Approximate values: calculated results with some random noise added.

For a system consisting of substitutional Ti on the Hf site in zircon-type HfSiO4, the approximate PBE0 transition level above valence band (0/-1) is 4.1 eV.
We report the approximate HSE06 + spin-orbit coupling electron barrier from the first layer into the second for the junction between GaSb and GaSb0.5625As0.4375 grown on GaSb(001) as -0.1 eV.
We report the approximate r2SCAN meta-GGA partition energy (inside Al0.25Ga0.75N less inside GaN) for an interstitial hydrogen atom at the interface of Al0.25Ga0.75N grown on (0001)-oriented GaN (2.85×10¹⁴/cm²) as -0.02 eV.
The approximate r2SCAN meta-GGA number for the transition level above valence band (0/-1) of interstitial C complexed with substitutional Ti on the Si site in 4H-SiC is 2.0 eV.
If you need the transition level above valence band (+5/+3) for S on O's site next to Zr on Ga's site in beta-Ga2O3 (C2/m) (remark: S_O–Zr_Ga(+5) may not be converged; the host may rearrange around S_O–Zr_Ga(+5)), approximate PBE0 gives 1.44 eV.
Approximate HSE06 hybrid DFT predicts the binding energy (positive if they attract) (Bi_Ge(+1) + Bi_Ge(+1) + 2 e⁻ → Bi_Ge–Bi_Ge(0)) for Bi at a substitutional site complexed with Bi at a substitutional site in Ge to be about -0.1 eV.
The approximate HSE06 hybrid DFT binding energy (positive if they attract) (between neutral defects) for substitutional Hf on the Si site complexed with substitutional B on the Si site in alpha-quartz SiO2 is 0.9 eV.
Density functional theory with approximate r2SCAN meta-GGA puts the migration barrier (along [1 0 0]) for Ti hopping between interstitial positions in hafnium zirconium oxide HfZrO4 (Pc, ordered ferroelectric, q = +4) (remark: The lowest form's or the saddle's largest moves, in the smaller cell and then in HSE06, add up to over 0.8 Å, so HSE06's value is less sure) at about 2.80 eV.
For reference, the approximate r2SCAN meta-GGA lowest energy found relative to the nearest pair (charge -2, 3.85 Å apart) for Al on Si's site next to In on Si's site in diamond cubic Si (Fd-3m) is about -0.5 eV.
For R-3m As(0001) on F-43m GaAs(110) (remark: this method failed a lab check: a barrier's change between two metals on one substrate), approximate r2SCAN+rVV10 with HSE06 band edges gives the hole barrier as 0.2 eV.
